Crystal; Space group; System; Method; Result
Au3Ge12In4Ti9; C2, no. 5; -; ML-r2SCAN, from the Fermi surface; mean plasma frequency 2.12 eV
InP; F-43m, no. 216; (110) face; an ML model of the study of adsorption in HSE06 (starting from r2SCAN's structures); adsorption energy of O by HSE06 1.02 eV